Values estimated by a neural network for real and hypothetical materials (not first-principles results).

Q: What does ML-DFT (r2SCAN) give for Ti₅CS₄ (space group R3̄m)?
A: The direction-averaged coefficient of linear thermal expansion (CLTE) at 300 K is 9.8 ppm/°C.

Q: What does ML-r2SCAN+rVV10 give for W(110) on YB2(10−11) (aluminium diboride structure) (remark: this method failed a lab check)?
A: The ideal work of separation (W_sep) is 3.67 J m⁻².

Task: estimate the ML-HSE06 with spin–orbit coupling result for Si0.625Ge0.375/AlAs0.8125P0.1875 on InP(001) (remark: this method failed a lab check).
Answer: VBM of the first layer relative to the second layer 0.71 eV

Task: estimate the ML-r2SCAN with HSE06 band edges result for fluorine replacing selenium (F_Se) in ZnSe (space group F4̄3m) (remark: further charges may be stable).
Answer: (+/0) CTL above the VBM 2.08 eV